silver sulfate (011) (Fddd) grown on InGaSb2(001) (P-4m2) [zincblende (100)] | ML-r²SCAN+rVV10 (remark: this method failed a lab check) | ideal work of separation: 0.95 J/m²
R-3m RbErO2(0001) on P-3m1 ZrS2(0001) | ML-r²SCAN+rVV10 (remark: this method failed a lab check) | ideal work of separation: 0.46 J/m²
P4/mmm TiAlN2(001) [rock salt (100)] on I4/mmm Bi2O2Se(101) | ML-r²SCAN+rVV10 (remark: this method failed a lab check) | ideal work of separation: 1.56 J/m²
copper(100) (Fm-3m) grown on cadmium sulfide (110) (F-43m) | ML-r²SCAN+rVV10 (remark: this method failed a lab check) | ideal work of separation: 1.36 J/m²